| Crystal | Space group | Functional | Plasmonic figure of merit −ε′/ε″ at 633 nm |
|---|---|---|---|
| Ni₄Pt₅Cu | P4/mmm | ML-DFT-r2SCAN | 0.66 |
| La₂Pt₃ | Cmce | ML-DFT-r2SCAN | 0.00 |
| SmMnSi | P4/nmm | ML-DFT-r2SCAN | 0.00 |
| U5Ca | Imm2 | ML-DFT-r2SCAN | 0.23 |
| Sc₄Rh₅Mg | P4/mmm | ML-DFT-r2SCAN | 0.53 |
| Co₂C₃ | I4̄3d | ML-DFT-r2SCAN | 0.07 |
| AgPd2S2 | C2/m | ML-DFT-r2SCAN | 0.08 |
| La₂Cu₄Au₃Ge | P4̄m2 | ML-DFT-r2SCAN | 0.51 |